Machine-learning estimates, not calculations

With ML-predicted r²SCAN+rVV10, we obtain for Pm-3m HfRu(100) on P42/mnm MnO2(100) (remark: this method failed a lab check: work of separation) a work of separation of 4.71 J/m².